Rough figures, taken from calculations and perturbed at random.

Result for Pb in place of Si at the interface of GaP on Si(001) (0.84×10¹⁴ per cm²), approximate r2SCAN level, change in the band offsets of GaP relative to Si: 0.06 eV.
Using approximate r2SCAN, we find that the segregation energy relative to bulk silicon for Cu_i at the Ge/Si(001) heterointerface (areal density 1.69 × 10¹⁴ cm⁻²) (remark: another sort of site lies lower) is 0.07 eV.
Approximate r2SCAN | a S vacancy (V_S) in zinc-blende ZnS | charge-state transition level (-1/-2) referenced to the VBM | 2.9 eV
For the vacancy-P pair (V_Si–P_Si) in zinc-blende SiGe (F4̄3m, chemically ordered alloy) (remark: P_Si–v_Si can rearrange into a lower defect; P_Si(+1) can rearrange into a lower defect), the association energy (positive means attraction) for P_Si• + V_Si′ ⇌ (P_Si-V_Si)× expected from approximate HSE06 is 0.5 eV.
